Estimated by a model fitted to DFT

[ML-predicted r²SCAN+rVV10] rhombohedral Sb(0001)/fcc Pd(100) interface: work of separation = 2.4 J/m²
[ML-predicted r²SCAN+rVV10] cubic GaAs(110)/orthorhombic V₂MoO₈(010) interface: work of separation = 0.9 J/m²
[ML-predicted r²SCAN+rVV10] Pnma Ca3SiO(001) on I4/mmm Ba2PbO4(110): work of separation = 1.8 J/m²
[ML-predicted r²SCAN+rVV10] cubic LaNi₂(111)/cubic MgAu(111) interface: work of separation = 2.3 J/m²
[ML-predicted r²SCAN+rVV10] tetragonal WB(001)/rhombohedral BaTiF₆(112̄0) interface (remark: this method failed a lab check: work of separation): work of separation = 0.5 J/m²
[ML-predicted r²SCAN+rVV10] hexagonal BaAg₅(0001)/bcc V(100) interface: work of separation = 2.8 J/m²
[ML-predicted r²SCAN+rVV10] tetragonal AgGaSe₂(101)/tetragonal FeGa₃(101) interface: work of separation = 1.5 J/m²
[ML-predicted r²SCAN+rVV10] C15 HfMo₂(110)/monoclinic Cu₂SiS₃(010) interface (remark: this method failed a lab check: work of separation): work of separation = 3.4 J/m²